1. glaserite-type K3LuV2O8: ML-DD-r2SCANH with spin-orbit coupling bandgap difference (lowest direct − fundamental, DD-r2SCANH) 0.071 eV
2. BaLuNaSe3 [Cmcm, no. 63]: ML-DD-r2SCANH with spin-orbit coupling bandgap difference (lowest direct − fundamental, DD-r2SCANH) 0.287 eV
3. Au2Mg10Zn13Te24 [Pm, no. 6]: ML-DD-r2SCANH with spin-orbit coupling bandgap difference (lowest direct − fundamental, DD-r2SCANH) 0.004 eV
4. K3BAs2 [P42/mnm]: ML-DD-r2SCANH with spin-orbit coupling bandgap difference (lowest direct − fundamental, DD-r2SCANH) 0.211 eV
5. AlGaSeS2 [Cmc21, no. 36]: ML-DD-r2SCANH with spin-orbit coupling bandgap difference (lowest direct − fundamental, DD-r2SCANH) 0.097 eV
6. BaCaCdP2 [Cmc21, no. 36]: ML-DD-r2SCANH bandgap difference (lowest direct − fundamental, DD-r2SCANH) 0.097 eV
7. CsRbThO3 [C2/c, no. 15]: ML-DD-r2SCANH with spin-orbit coupling bandgap difference (lowest direct − fundamental, DD-r2SCANH) 0.070 eV
8. PrSeF [P4/nmm, no. 129]: ML-DD-r2SCANH (remark: 4f levels left out) bandgap difference (lowest direct − fundamental, DD-r2SCANH) 0.000 eV
9. Y5O4F7 [C2, no. 5]: ML-DD-r2SCANH with spin-orbit coupling bandgap difference (lowest direct − fundamental, DD-r2SCANH) 0.041 eV
10. ZrVWBr3O5 [Pnma, no. 62]: ML-DD-r2SCANH with spin-orbit coupling bandgap difference (lowest direct − fundamental, DD-r2SCANH) 0.025 eV
11. Cs2AgP [Cmcm, no. 63]: ML-DD-r2SCANH with spin-orbit coupling bandgap difference (lowest direct − fundamental, DD-r2SCANH) 0.063 eV
12. BaPtO2 [P21/m, no. 11]: ML-DD-r2SCANH with spin-orbit coupling bandgap difference (lowest direct − fundamental, DD-r2SCANH) 0.035 eV
13. Na6O(AsO4)I [P-1, no. 2]: ML-DD-r2SCANH with spin-orbit coupling bandgap difference (lowest direct − fundamental, DD-r2SCANH) 0.006 eV
14. ordered FrMg0.5Zn0.5F3 [P4/mmm, no. 123]: ML-DD-r2SCANH with spin-orbit coupling bandgap difference (lowest direct − fundamental, DD-r2SCANH) 0.298 eV
15. KTbMg4Te6As6 [P2/c, no. 13]: ML-DD-r2SCANH with spin-orbit coupling (remark: 4f levels left out) bandgap difference (lowest direct − fundamental, DD-r2SCANH) 0.068 eV
16. BaTlPH [P21/c]: ML-DD-r2SCANH with spin-orbit coupling bandgap difference (lowest direct − fundamental, DD-r2SCANH) 0.111 eV
17. Ge10Bi3Se2S18 [Cm]: ML-DD-r2SCANH with spin-orbit coupling bandgap difference (lowest direct − fundamental, DD-r2SCANH) 0.087 eV
18. CaCdSbH [P4/nmm, no. 129]: ML-DD-r2SCANH with spin-orbit coupling bandgap difference (lowest direct − fundamental, DD-r2SCANH) 0.223 eV
19. CoSn3As3 [P21, no. 4]: ML-DD-r2SCANH bandgap difference (lowest direct − fundamental, DD-r2SCANH) 0.163 eV
20. InY(PO4)2 [C2/m]: ML-DD-r2SCANH with spin-orbit coupling bandgap difference (lowest direct − fundamental, DD-r2SCANH) 0.207 eV
21. Zn2In2Ga4Se11 [Pmm2]: ML-DD-r2SCANH with spin-orbit coupling bandgap difference (lowest direct − fundamental, DD-r2SCANH) 0.000 eV
22. TlAl3O3(OH)5F [Pmn21, no. 31]: ML-DD-r2SCANH with spin-orbit coupling bandgap difference (lowest direct − fundamental, DD-r2SCANH) 0.012 eV
23. HgBe4Se2S3 [Imm2, no. 44]: ML-DD-r2SCANH with spin-orbit coupling bandgap difference (lowest direct − fundamental, DD-r2SCANH) 0.066 eV
24. In5Ag3(P2S6)2 [P-421m, no. 113]: ML-DD-r2SCANH with spin-orbit coupling bandgap difference (lowest direct − fundamental, DD-r2SCANH) 0.065 eV